Machine-learning estimates, not calculations

We ran surrogate HSE06 on Ca on the Hf site next to a vanadium interstitial defect in monoclinic hafnium oxide (P21/c, monoclinic) and found that its binding energy (positive if they attract) (Ca_Hf(-2) + vanadium_i(+1) → Ca_Hf–vanadium_i(-1)) is 0.95 eV.
When the (Al_Si–Cl_C) defect complex in 4H-silicon carbide is calculated with estimated HSE06, the binding energy (positive if they attract) (Fermi level at mid-gap) is 2.08 eV.
We ran ML-HSE06 on W on Ga's site next to interstitial C in beta-Ga2O3 (C2/m) and found that its binding energy (positive if they attract) (W_Ga(+1) + C_i(+1) → W_Ga–C_i(+2)) is -0.16 eV.
When migration of the B interstitial in α-quartz silica (P3221, trigonal) (q=+1) is calculated with ML-predicted r2SCAN, the migration barrier is 1.55 eV.
When migration of the Mn interstitial in anatase titanium dioxide (I41/amd, tetragonal) (q=+1) is calculated with ML-HSE06, the migration barrier is 0.94 eV.
When F on the O site next to a vanadium interstitial defect in zinc oxide is calculated with ML-HSE06 (remark: shallow levels aren't counted), the transition level above valence band (+2/0) is 2.43 eV.
We ran ML-HSE06 on the (S_O–Co_i) defect complex in argutite (germanium dioxide) and found that its binding energy (positive if they attract) (Fermi level at the valence band's top) is -1.87 eV.
When the (O_N–Ta_Al) defect complex in aluminum nitride is calculated with ML-estimated HSE06, the binding energy (positive if they attract) (O_N(-1) + Ta_Al(-1) → O_N–Ta_Al(-2)) is 1.78 eV.
We ran surrogate HSE06 on migration of the Sn interstitial in orthorhombic disilicon dinitride oxide (Cmc21, orthorhombic) (q=0) and found that its migration barrier is 0.86 eV.
We ran ML-HSE06 on the (Sr_In–H_i) defect complex in indium phosphide and found that its binding energy (positive if they attract) (between neutral defects) is 2.17 eV.
When the (N_O–Re_Mg) defect complex in magnesium oxide is calculated with ML-HSE06 (remark: shallow levels aren't counted), the transition level below conduction band (+2/+1) is 3.9 eV.
We ran ML-predicted HSE06 on the (C_O–Na_i) defect complex in monoclinic HZO (Pc, monoclinic) (alloy with ordered site occupancy) (remark: shallow levels aren't counted) and found that its transition level above valence band (+3/+1) is 2.82 eV.
We ran ML-predicted HSE06 on the (P_C–Sc_C) defect complex in diamond (carbon) and found that its binding energy (positive if they attract) (P_C(+1) + Sc_C(0) → P_C–Sc_C(+1)) is -0.29 eV.
We ran ML-estimated r2SCAN on F migration by the interstitial mechanism in Rh (Fm-3m) (fcc) and found that its migration barrier is 0.77 eV.
When the (Mn_Al–Se_As) defect complex in aluminum arsenide is calculated with ML-estimated HSE06 (remark: shallow levels aren't counted), the transition level above valence band (+1/0) is 0.48 eV.
When the (Si_Ga–Sr_Ga) defect complex in gallium nitride is calculated with surrogate HSE06 (remark: shallow levels aren't counted), the transition level above valence band (+1/0) is 0.39 eV.
When migration of the Cr interstitial in β-silicon nitride (P63/m, hexagonal) (q=0) is calculated with ML-predicted r2SCAN, the migration barrier is 0.36 eV.
We ran surrogate HSE06 on the (Ti_Zr–Ni_i) defect complex in monoclinic zirconia (P21/c, monoclinic) and found that its binding energy (positive if they attract) (Fermi level at mid-gap) is 0.39 eV.
We ran ML-HSE06 on the (N_O–Cl_i) defect complex in alpha-alumina (R-3c, rhombohedral) and found that its binding energy (positive if they attract) (Fermi level at mid-gap) is 1.07 eV.
We ran surrogate HSE06 on the (Mg_Ge–Fe_i) defect complex in germanium (remark: shallow levels aren't counted) and found that its transition level above valence band (0/-1) is 0.2 eV.
When migration of the Ti interstitial in ordered crystalline IGZO (P2/m, monoclinic) (q=+2) is calculated with ML-HSE06, the migration barrier is 1.24 eV.
When Ta on Ga's site next to interstitial K in zinc-blende GaAs (F-43m) is calculated with ML-HSE06, the binding energy (positive if they attract) (Ta_Ga(0) + K_i(+1) → Ta_Ga–K_i(+1)) is 0.24 eV.
When the (Mg_Mo–Ta_Mo) defect complex in 2H-molybdenum disulfide (P63/mmc, hexagonal) is calculated with ML-estimated HSE06, the binding energy (positive if they attract) (Mg_Mo(0) + Ta_Mo(-1) + h⁺ → Mg_Mo–Ta_Mo(0)) is 0.4 eV.
We ran estimated HSE06 on C on O's site next to interstitial Li in cubic Y2O3 (Ia-3) and found that its binding energy (positive if they attract) (C_O(0) + Li_i(+1) → C_O–Li_i(+1)) is 0.41 eV.